Properties predicted by machine learning

Calculations on Al3In2FeF18 [P21/c] with ML-r2SCAN+rVV10 (remark: without LO-TO splitting) yield an ω_max(Γ) of 749 cm⁻¹.
Calculations on Pt3V2S8 [R3m, rhombohedral] with ML-r2SCAN yield a bulk modulus B of 33.5 GPa.